Estimates for ideal, clean interfaces

ML-predicted r2SCAN+rVV10 gives Pb(111) on MoSi2(101) (molybdenum disilicide structure) (remark: this method has passed no lab check, and failed one on pairs that react) an ideal work of separation of 1.49 J/m2. ML-predicted r2SCAN+rVV10 predicts that ScNbO4 (010) on a CaH2 (100) substrate has an ideal work of separation of 1.32 J/m2. ML-predicted r2SCAN+rVV10 gives P21/c Co2Al9(001) on Fm-3m NdTe(100) an ideal work of separation of 1.68 J/m2. ML-predicted r2SCAN+rVV10 gives FePd (001) on a MgS (100) substrate (remark: this method failed a lab check: work of separation) an ideal work of separation of 1.28 J/m2.